Machine-learning estimates for materials that may not exist.

cubic LiBr(100) covered by rhombohedral Al$_{2}$O$_{3}$(0001); ML-r2SCAN+rVV10 with HSE06 band edges; ΔE$_{v}$ (Al$_{2}$O$_{3}$ relative to LiBr): -1.3 eV